# Neural-network predictions for possibly hypothetical materials

When Ni$_8$Cu$_5$Co$_{12}$S$_{40}$ (space group Aea2) is calculated with ML-DFT (r2SCAN), the ħω_p is 1.48 eV.
When Al$_2$Er$_2$S$_3$O$_{12}$ (space group P222$_1$) (at 300 K) is calculated with ML-DFT (r2SCAN), the phonon thermal conductivity of the isotopically pure crystal is 2.69 W/(m·K).